## Si–Si0.375Ge0.625 heterointerface, (110) orientation, at the in-plane lattice constant of Ge
ML-HSE06+SOC results
remark: this method failed a lab check
valence band offset (Si relative to Si0.375Ge0.625): -0.33 eV

## In0.375Ga0.625As0.875Sb0.125/AlAs0.3125Sb0.6875 on InP(001)
ML-HSE06+SOC results
remark: this method failed a lab check
valence band offset (In0.375Ga0.625As0.875Sb0.125 relative to AlAs0.3125Sb0.6875): -0.02 eV

## In0.5625Al0.4375As/In0.3125Al0.6875As0.875P0.125 on InP(001)
ML-HSE06+SOC results
remark: this method failed a lab check
valence band offset (In0.5625Al0.4375As relative to In0.3125Al0.6875As0.875P0.125): 0.09 eV

## Al0.3125Ga0.6875As–In0.0625Al0.8125Ga0.125As heterointerface, (001) orientation, at the in-plane lattice constant of GaP
ML-HSE06+SOC results
remark: this method failed a lab check
valence band offset (Al0.3125Ga0.6875As relative to In0.0625Al0.8125Ga0.125As): 0.27 eV

## GaP0.5625Sb0.4375–Zn0.875Mg0.125S heterointerface, (001) orientation, at the in-plane lattice constant of InP
ML-HSE06+SOC results
remark: this method failed a lab check
valence band offset (GaP0.5625Sb0.4375 relative to Zn0.875Mg0.125S): 1.47 eV

## In0.9375Al0.0625As0.875Sb0.125/In0.875Al0.125As0.375Sb0.625 on In0.75Al0.25As(001)
ML-HSE06+SOC results
remark: this method failed a lab check
valence band offset (In0.9375Al0.0625As0.875Sb0.125 relative to In0.875Al0.125As0.375Sb0.625): -0.47 eV

## Si0.8125Ge0.0625Sn0.125–AlAs0.4375P0.5625 heterointerface, (001) orientation, at the in-plane lattice constant of GaAs
ML-HSE06+SOC results
remark: this method failed a lab check
valence band offset (Si0.8125Ge0.0625Sn0.125 relative to AlAs0.4375P0.5625): 0.85 eV

## CdTe/Hg0.375Cd0.625S0.25Te0.75 on CdTe(001)
ML-HSE06+SOC results
remark: this method failed a lab check
valence band offset (CdTe relative to Hg0.375Cd0.625S0.25Te0.75): -0.12 eV

## Hg0.125Zn0.875Se–Al0.6875Ga0.3125As0.6875P0.3125 heterointerface, (110) orientation, at the in-plane lattice constant of GaAs
ML-HSE06+SOC results
remark: this method failed a lab check
valence band offset (Hg0.125Zn0.875Se relative to Al0.6875Ga0.3125As0.6875P0.3125): -0.33 eV

## Hg0.4375Mg0.5625Se–Al0.5625Ga0.4375As0.4375Sb0.5625 heterointerface, (001) orientation, at the in-plane lattice constant of InP
ML-HSE06+SOC results
remark: this method failed a lab check
valence band offset (Hg0.4375Mg0.5625Se relative to Al0.5625Ga0.4375As0.4375Sb0.5625): -1.13 eV

## Al0.6875Ga0.3125P–AlAs0.375P0.625 heterointerface, (001) orientation, at the in-plane lattice constant of AlP
ML-HSE06+SOC results
remark: this method failed a lab check
valence band offset (Al0.6875Ga0.3125P relative to AlAs0.375P0.625): -0.12 eV

## Si0.375Ge0.625/Zn0.3125Mg0.6875S0.8125Te0.1875 on Si(110)
ML-HSE06+SOC results
remark: this method failed a lab check
valence band offset (Si0.375Ge0.625 relative to Zn0.3125Mg0.6875S0.8125Te0.1875): 1.63 eV

## AlP/In0.625Al0.375As0.75Sb0.25 on In0.5Al0.5As(001)
ML-HSE06+SOC results
remark: this method failed a lab check
valence band offset (AlP relative to In0.625Al0.375As0.75Sb0.25): -0.85 eV

## Al0.375Ga0.625As0.75P0.25–Al0.5Ga0.5As heterointerface, (001) orientation, at the in-plane lattice constant of InP
ML-HSE06+SOC results
remark: this method failed a lab check
valence band offset (Al0.375Ga0.625As0.75P0.25 relative to Al0.5Ga0.5As): 0.04 eV

## Si–GaAs0.8125P0.1875 heterointerface, (001) orientation, at the in-plane lattice constant of Si0.75Ge0.25
ML-HSE06+SOC results
remark: this method failed a lab check
valence band offset (Si relative to GaAs0.8125P0.1875): -0.31 eV

## Ge0.90625Sn0.09375–Si0.0625Ge0.84375Sn0.09375 heterointerface, (001) orientation, at the in-plane lattice constant of Ge0.9Sn0.1
ML-HSE06+SOC results
remark: this method failed a lab check
valence band offset (Ge0.90625Sn0.09375 relative to Si0.0625Ge0.84375Sn0.09375): 0.04 eV

## Al0.4375Ga0.5625As–AlSb heterointerface, (110) orientation, at the in-plane lattice constant of GaAs
ML-HSE06+SOC results
remark: this method failed a lab check
valence band offset (Al0.4375Ga0.5625As relative to AlSb): -1.01 eV

## InAs0.4375P0.5625/InAs on GaSb(001)
ML-HSE06+SOC results
remark: this method failed a lab check
valence band offset (InAs0.4375P0.5625 relative to InAs): -0.12 eV

## AlP–ZnSe0.125Te0.875 heterointerface, (001) orientation, at the in-plane lattice constant of InP
ML-HSE06+SOC results
remark: this method failed a lab check
valence band offset (AlP relative to ZnSe0.125Te0.875): -0.62 eV

## In0.5625Ga0.4375As0.3125P0.6875–In0.6875Ga0.3125As0.0625P0.9375 heterointerface, (001) orientation, at the in-plane lattice constant of InP
ML-HSE06+SOC results
remark: this method failed a lab check
valence band offset (In0.5625Ga0.4375As0.3125P0.6875 relative to In0.6875Ga0.3125As0.0625P0.9375): 0.11 eV

## GaAs–AlAs0.5P0.5 heterointerface, (110) orientation, at the in-plane lattice constant of AlAs
ML-HSE06+SOC results
remark: this method failed a lab check
valence band offset (GaAs relative to AlAs0.5P0.5): 0.75 eV

## Hg0.25Mg0.75S–In0.4375Al0.5625As heterointerface, (001) orientation, at the in-plane lattice constant of In0.6875Al0.3125As
ML-HSE06+SOC results
remark: this method failed a lab check
valence band offset (Hg0.25Mg0.75S relative to In0.4375Al0.5625As): -1.32 eV

## In0.125Al0.875As0.8125Sb0.1875–Hg0.0625Zn0.375Mg0.5625Se0.8125Te0.1875 heterointerface, (110) orientation, at the in-plane lattice constant of ZnTe
ML-HSE06+SOC results
remark: this method failed a lab check
valence band offset (In0.125Al0.875As0.8125Sb0.1875 relative to Hg0.0625Zn0.375Mg0.5625Se0.8125Te0.1875): 0.96 eV

## ZnO/In0.0625Al0.9375N on Al0.5Ga0.5N(0001)
ML-HSE06+SOC results
remark: this method failed a lab check
valence band offset (ZnO relative to In0.0625Al0.9375N): 0.72 eV